| Compound | Symmetry | Method | Electronic contribution to the dielectric constant |
|---|---|---|---|
| Ra₂As₃PW | P-1 | ML-r2SCAN+U+rVV10 and HSE06 | 10.1 |